Values estimated by a neural network for real and hypothetical materials (not calculations).

amorphous Hf0.7Sr0.3O1.7 on Si was studied in ML-r²SCAN with hybrid band edges (remark: a learned potential made the glass; this method failed a lab check), where its conduction-edge offset (Hf₀.₇Sr₀.₃O₁.₇ minus Si) equals 1.61 eV. glassy 76SiO₂-24HfO₂ (mol%) was studied in ML-r²SCAN+rVV10 (remark: a learned potential made the glass), where its formation energy equals -3.11 eV atom⁻¹. Within ML-r²SCAN+D3, glassy Ge₂₁As₂₈Ga₈Se₃₅Te₈ (remark: a learned potential made the glass) is found to have an estimated electronic band gap ignoring tail states of 1.40 eV. IrZrCaO₆ (P-31c, no. 163) (at a temperature of 300 K) was studied in ML-r²SCAN, where its lattice contribution to thermal conductivity in the isotopically pure limit equals 4.7 W/(m K). Within ML-HSE06 on a learned potential's paths, Cs migration by the vacancy mechanism in CsBiTe2 (P63/mmc) (charge: 1, path: the easiest) is found to have a migration barrier E_m of 0.60 eV. Within ML-r²SCAN+rVV10, glassy La₆₂Ti₂₇H₁₁ (density 2.191 g/cm³) (remark: a learned potential made the glass) is found to have a modulus of elasticity in tension of 38.8 GPa. Within an ML model of the study of adsorption in HSE06 (starting from r²SCAN's structures), the (331) surface of YRhIrIn (F-43m) is found to have a COOH adsorption energy (HSE06) of -2.08 eV. Within ML-r²SCAN+rVV10, the (110) surface of La3BC (Pm-3m) is found to have a workfunction of 2.27 eV. Within ML-r²SCAN, P₃Se₂S (R3m, no. 160) is found to have a bulk modulus K of 11.5 GPa. Within ML-RPBE, the (0001) face of Mo₂TlCsO₈ (P-3m1, no. 164) is found to have an energy of oxygen adsorption with the revised Perdew–Burke–Ernzerhof (RPBE) functional of 4.18 eV. MnAs₂Se₄ (2L) was studied in ML-r²SCAN+rVV10 (remark: this method failed a lab check), where its energy per unit area required to separate the layers equals 0.307 J/m². Within ML-r²SCAN, a single vanadium impurity atom in Ru (ruthenium metal) (P6₃/mmc, no. 194) is found to have a solution energy E_sol (elemental solute reference) of -0.66 eV.